GaSb (110)–Ta3Au interface
functional: ML-r2SCAN
interface energy: 0.87 J/m²

Dy3Ni3Zn (Cmcm)
functional: ML-r2SCAN
shear modulus: 26.4 GPa

WPt6Cu5 (131) surface (Cmmm)
functional: ML-PBEsol
work function: 5.28 eV

GaAl4Zn3 (P4/mmm)
functional: ML-r2SCAN
phonon-limited resistivity at 300 K: 5.2 μΩ cm

a-Si-Mg-Y-O (cation ratio Si:Mg:Y = 59:22:19)
functional: ML-r2SCAN
remark: a learned potential made the glass
predicted gap with tail states: 4.59 eV

LiZnLuSe3 (P2/m)
functional: ML-r2SCAN+rVV10
hole mass: 0.70 m_e

CsPrP4O12 (P21), P vacancy
functional: ML-r2SCAN with HSE06 band edges
remark: further charges may be stable; 4f levels left out
transition level above valence band (0/-1): 2.83 eV

CsKAs2P (Fmmm)
functional: ML-r2SCAN+rVV10
energy of formation: -0.55 eV/atom

Ga2GeSe (I-42d), F on Se's site, in the growth that favours it most
functional: ML-r2SCAN with HSE06 band edges
remark: further charges may be stable
formation energy with Fermi level in mid gap: 1.74 eV

Hf3TiO8 (I-42m), Nb dopant on a Hf site (NbHf)
functional: ML-r2SCAN with HSE06 band edges
remark: further charges may be stable
transition level above valence band (+1/0): 3.88 eV

KMnFAs3O10 (001) surface (P-1), from the bulk band edges
functional: ML-r2SCAN+U
ionization energy: 6.94 eV

Ac3CoAs4 (20-1) surface (C2/m)
functional: ML-r2SCAN+rVV10
surface energy: 0.87 J/m2

interface between crystalline Ti3Mo and amorphous HfSiO4, with 7 O/nm² at the interface
functional: ML-r2SCAN
remark: a learned potential made the glass; this method failed a lab check
effective work function: 4.03 eV

Sr3Lu2Fe2Nb2As2N6O (I4mm)
functional: ML-r2SCAN
bulk modulus: 106 GPa

Fm-3m Al(111) on Pbcm PbO(100)
functional: ML-r2SCAN+rVV10
remark: this method failed a lab check
work of separation: 0.38 J/m²

ZnO/AlGaN (Al fraction 0.25) heterojunction, strained to ZnO (0001)
functional: ML-HSE06 + SOC
remark: this method failed a lab check
electron barrier from the first layer into the second: 0.59 eV

In0.375Ga0.625As0.125Sb0.875/In0.3125Al0.6875As0.625Sb0.375 on Al0.125Ga0.875Sb(110)
functional: ML-HSE06 + SOC
remark: this method failed a lab check
hole barrier from the first layer into the second: 0.59 eV

CaMg4Co2Pt2O9 (Pmmm)
functional: ML-r2SCAN+rVV10
energy of formation: -2.10 eV/atom

AlGaAs (Al fraction 0.25)/SiGe (Ge fraction 0.125) heterojunction, strained to Si0.5Ge0.5 (001)
functional: ML-HSE06 + SOC
remark: this method failed a lab check
hole barrier from the first layer into the second: 0.07 eV

Ba4GeSb4 (P42/nmc)
functional: ML-r2SCAN+rVV10
mean electron mass: 0.61 m_e

Zn(0001) on Zr-ended SrZrO3(010) (orthorhombic perovskite structure)
functional: ML-r2SCAN+rVV10 with HSE06 band edges
electron barrier: 1.88 eV

CoZrBr6 (C2/c)
functional: ML-r2SCAN+U+rVV10
remark: without LO-TO splitting
top optical phonon: 253 cm-1

Ta4Nb5AlCo4 (R3m)
functional: ML-r2SCAN, quasi-harmonic to first order
mean linear thermal expansion at 300 K by r2SCAN: 6.5 10⁻⁶/K

lead zirconate titanate 50/50 (I4mm), Sb dopant on a Ti site (SbTi)
functional: an ML model of the study of a defect (r2SCAN, against HSE06's band edges)
remark: further charges may be stable
defect's formation energy in mid-gap, under the growth that favours it: -0.38 eV

(Ba,Ca)O_x-inserted amorphous SiO2/HfO2 (inserted cations: 75% Ba, 25% Ca)
functional: ML-r2SCAN
remark: a learned potential made the glass; this method failed a lab check; the HfO2 is largely crystalline
threshold shift: -1.278 V

lithium tetrathioantimonate (I-43m)
functional: ML-HSE06
electronic permittivity: 5.03

Ba2Y2O5 (C2/m), K dopant on a Ba site (KBa), growth conditions giving the lowest defect formation energy
functional: ML-r2SCAN with HSE06 band edges
remark: further charges may be stable
formation energy with Fermi level in mid gap: -0.59 eV

As2H4ONF (P-1)
functional: ML-r2SCAN+rVV10
mean electron mass: 0.96 m_e

copper(I) ferrite (R-3m)
functional: ML-r2SCAN+U
remark: without LO-TO splitting
top optical phonon: 700 cm-1

bilayer TiTeS
functional: ML-r2SCAN+rVV10
remark: this method failed a lab check
work of separation: 0.319 J/m²

BaAlTlAgICl8 (P312)
functional: ML-r2SCAN+rVV10
mean electron mass: 0.78 m_e

Na2BaSi2O6 (001) surface (P2_1)
functional: ML-r2SCAN
ionization energy: 4.79 eV